Estimates, from a fitted model

Columns: ML-estimated bulk modulus [GPa]; ML-estimated formation enthalpy per atom [eV/atom]
ErP12Ru4, 181, -0.66
RbV(GeO3)2, 78, -2.2
Al4Fe2B4Te15, 32.9, -0.25
BiTe2, 34.0, -0.11
BiGa0.95Fe0.05O3, 94, -1.7
Mg0.41Fe0.59O, 155, -2.1
FeRh3, 231, -0.09
CeSb12Y4, 59, -0.77
NdSn2Ir2, 131, -0.68
InNiO2 (R-3m, rhombohedral), 158, -1.4
DyFeSe3, 66, -1.2
Al0.8Cu6.32Pt0.528Au0.352, 150, -0.15
Ti0.01Ta0.99C0.99, 347, -0.74
CaCuO3, 120, -1.7
Ni6Mo, 214, -0.05
BaCr2Te4, 42.4, -0.8